Surrogate-model predictions

According to ML-estimated HSE, interstitial indium ($\mathrm{In_{i}}$) diffusion in HfO$_{2}$ [P2$_{1}$/c, No. 14] (monoclinic, 1+ charge state) has a migration barrier of 2.17 eV.